The numbers that follow are not calculations or measurements: all are machine-learned estimates of what the specified method would give. Some random noise has been added.

Within the ML-r2SCAN approximation, the segregation energy (energy change on moving the dopant from inside the semiconductor to its most stable interface site) for the Ag interstitial at the interface of ScB12 (relaxed from COD 1511397) on Ge(110) (remark: an idealized interface) takes the value about -1.7 eV.
For the neutral-pair binding energy of F on the Ge sublattice and a single Fe atom replacing Ge side by side in Ge, ML-HSE06 yields 1.8 eV.
[ML-HSE06] The pair stabilization energy (energy saved by combining two neutral defects into a neutral complex) for the nearest-neighbour configuration of Au at an interstitial site and interstitial Ta in Si2N2O (Cmc21) is about 2.55 eV.
In ML-HSE06, the complex binding energy (sum of the two neutral formation energies minus that of the neutral pair) associated with substitutional Se on the Ge site and the Al-on-Si substitution in adjacent positions in the SiGe (F-43m) lattice is 1.7 eV.
The table lists the ML-r2SCAN film-substrate work of separation (including relaxation, with the impurity remaining on the surface where it is more stable) for Cu(001) in contact with MgF2(110) (rutile structure) across an interface containing 7.6e14 atoms/cm² of C (remark: not checked against measurements) as 0.39 J/m².
In this work, the film-substrate work of separation (including relaxation, with the impurity remaining on the surface where it is more stable) for Bi(0001) bonded to anti-rutile-type Ti2N(111) with H at a coverage of 2.12 ML in between (remark: not checked against measurements) at the ML-r2SCAN level is 0.1 J/m2.
For a defect pair in Si with Ca on a host lattice site next to a substitutional Mg atom (remark: all defects neutral), ML-HSE06 gives the defect-defect binding energy as about 2.4 eV.
For a layer of Ag(111) on a substrate of OsO2(101) (rutile structure) with a sheet density of 7.2e14 N atoms per cm² sandwiched between them (remark: not checked against measurements), we find the ML-r2SCAN work of separation to be 0.4 J/m².
We consider interstitial Zn and one W atom in place of a host Ge atom on neighbouring sites in SiGe, for which the ML-HSE06 neutral complex binding energy is 2.12 eV.
With ML-r2SCAN, the work of separation after relaxation for a film of RuAl(110) on YB2(10-11) (aluminium diboride structure) with S impurities at 1.3e15 cm⁻² at the interface (remark: not checked against measurements) is 1.76 J/m².
For the pair binding energy (energy of the isolated neutral defects minus that of the neutral pair) of a complex of one Ru atom in place of a host Zr atom and an interstitial Ta atom at nearest-neighbour separation in zircon, ZrSiO4, ML-HSE06 yields 9.5 eV.
ML-HSE06 | As substituting for W in the first coordination shell of an empty W lattice site in bulk 2H-WS2 (remark: all defects neutral) | pair binding energy | 0.33 eV
With ML-HSE06, the neutral-pair binding energy (positive when the pair is more stable than its separate neutral parts) for Al occupying one Zn site paired with Ga occupying one Zn site at nearest-neighbour distance in zinc-blende ZnTe is about 0.54 eV.
The ML-HSE06 result for the sequential binding energy (energy with which the preformed neutral cluster holds one further neutral interstitial) of one Zr atom in an interstitial position attached to a cluster of three Be substituted next to a vacancy in Si is 2.6 eV.
